Machine-learning estimates, not calculations

At the surrogate r²SCAN+rVV10 level, the SiO2 (001) [P4_12_12]/hexagonal CdS (11-20) interface shows a work of separation per unit area of 1.5 J m-2.
According to surrogate r²SCAN+rVV10, the hexagonal InN (0001)B/rhombohedral Sb2Te3 (0001) interface has a work of separation per unit area of 0.7 J m-2.
According to surrogate r²SCAN+rVV10, the hexagonal Co (10-10)/rhombohedral RbNdSe2 (10-11) interface (remark: this method failed a lab check: work of separation) has a work of separation per unit area of 1 J m-2.
At the surrogate r²SCAN+rVV10 level, Ca(001) on YPO4(100) (zircon structure) (remark: this method failed a lab check: a work of adhesion's change between two substrates) shows an interface separation energy of 1 J m-2.
According to surrogate r²SCAN+rVV10, the cubic Nb (110)/hexagonal Re (0001) interface has a work of separation per unit area of 5.3 J m-2.
According to surrogate r²SCAN+rVV10, the cubic BeSe (110)/hexagonal Li3N (10-10) interface has a work of separation per unit area of 0.5 J m-2.
According to surrogate r²SCAN+rVV10, the hexagonal MoP (10-10)/orthorhombic NiSb2 (010) interface has a work of separation per unit area of 1.2 J m-2.
At the surrogate r²SCAN+rVV10 level, the tetragonal Hf3Si2 (110)/rhombohedral CaSnO3 (0001) interface (remark: this method failed a lab check: work of separation) shows a work of separation per unit area of 1.1 J m-2.